All values below are estimates from a machine-learned model of what the named method would give, not calculations or measurements. Some random noise has been added.

Checked the ML-r2SCAN meta-GGA interfacial work of separation for CaCO<sub>3</sub>(10-14) covered first with oxygen impurities at 1.2e15 cm⁻² and then with Rh(111) (remark: not checked against measurements) and got 0.3 J/m2.
Question: For the CoAl(110)/Mo-terminated Mo<sub>3</sub>Si(001) junction incorporating oxygen at 12.6 atoms per nm² (remark: not checked against measurements), what is the relaxed separation energy per unit area in ML-r2SCAN meta-GGA? Answer: about 1.6 J/m2.
What does ML-r2SCAN meta-GGA give for the film-substrate work of separation (including relaxation, with the impurity remaining on the surface where it is more stable) of NiGe(111) coated with Os(0001), with sulfur at 4.9 atoms per nm² at the boundary (remark: not checked against measurements)? 0.6 J/m2.
The table lists the ML-r2SCAN+rVV10 film-substrate work of separation (including relaxation, with the impurity remaining on the surface where it is more stable) for the Cu(111)-on-LaGaO<sub>3</sub>(100) interface carrying a sheet density of 9.4e14 manganese atoms per cm² (remark: this method failed a lab check: a work of adhesion's change between two substrates) as 2.2 J/m2.
Next is the In(101)-on-NbB(010) interface carrying a sheet density of 2.6e14 phosphorus atoms per cm² (remark: not checked against measurements), where ML-r2SCAN meta-GGA puts the relaxed work of adhesion at about 1.47 J/m2.
For the work of adhesion (energy per area to part the interface into relaxed surfaces, leaving the impurity where the energy is lower) of NiAl(110) on Ta<sub>2</sub>C(01-12) with phosphorus at 1/4 monolayer coverage where the two meet (remark: this method has passed no lab check, and failed one on pairs that react), ML-r2SCAN+rVV10 yields 2.36 J/m2.
Estimated separation energy per unit area (after relaxation, impurity kept on the side that minimizes the energy) for TiAl(101) deposited over a sheet density of 3.9e14 nitrogen atoms per cm² on TaN-terminated Ta<sub>2</sub>N(11-21) (remark: not checked against measurements) (ML-r2SCAN meta-GGA): 2.89 J/m2.
The ML-r2SCAN+rVV10 prediction for the relaxed adhesion energy (work per area to split the interface, minimized over which surface keeps the impurity) of a layer of Os(0001) on a substrate of BeO(11-20) with hydrogen at a dose of 1.1e15 cm^-2 sandwiched between them (remark: this method failed a lab check: a work of adhesion's change between two substrates) is 0.6 J/m2.
The predicted work of adhesion (energy per area to part the interface into relaxed surfaces, leaving the impurity where the energy is lower) for the interface between Rh(111) and LiF(110) containing 3.8 atoms of chlorine per square nanometre (remark: this method failed a lab check: a work of adhesion's change between two substrates), using ML-r2SCAN+rVV10, is 0.5 J/m2.
ML-r2SCAN+rVV10 puts the interfacial work of separation for a film of Cu(001) on TiO2-terminated BaTiO<sub>3</sub>(001) with silicon at 1/3 monolayer coverage at the interface (remark: this method failed a lab check: a work of adhesion's change between two substrates) at about 1.59 J/m2.
The ML-r2SCAN meta-GGA value of the relaxed film-substrate work of separation for an overlayer of Cr(110) on Ta<sub>2</sub>C(01-12) with 7.4 fluorine atoms per square nanometre at the buried interface (remark: not checked against measurements) is about 1.78 J/m2.
